The numbers that follow are not calculations or measurements: all are machine-learned estimates of what the specified method would give. Some random noise has been added.

For the Ru interstitial at the buried interface of VGe2-covered SiGe(110) (remark: an idealized interface), we find the surrogate r2SCAN interface segregation energy (referenced to the dopant inside the semiconductor, negative if the best interface site attracts it) to be about -2.13 eV.
When one Ga atom in place of a host Si atom at the junction of CuTe (relaxed from COD 1526237) and Si(001) (remark: an idealized interface) is treated with surrogate r2SCAN, the segregation energy is -1.0 eV.
At the surrogate r2SCAN level, the interface segregation energy (lowest-energy interface site minus semiconductor bulk site) for substitutional Se at the buried interface of Zr5Ge3-covered Si(111) (remark: an idealized interface) is about -1.9 eV.
For Te substituting for Si at the interface that Si(110) forms with Hf (hcp) (remark: an idealized interface), we find the surrogate r2SCAN dopant segregation energy (best interface site relative to the semiconductor interior, negative if the interface is preferred) to be about -3.0 eV.
Evaluating the solute segregation energy (energy with the dopant at its preferred interface site less that with it in the semiconductor) for the Fe interstitial located at the Si(001)/ScPd3 boundary (remark: an idealized interface) with surrogate r2SCAN gives -1.85 eV.
Surrogate r2SCAN puts the best-site segregation energy (interface minus semiconductor interior) for a single S interstitial at the plane of contact between amorphous Al0.6Ti0.4O1.7 and Si(001) (remark: an idealized interface; a learned potential made the glass) at about -1.9 eV.
Surrogate r2SCAN puts the best-site segregation energy for interstitial Ag at the interface of Si(111) with an overlayer of Os (remark: an idealized interface) at about -1.98 eV.
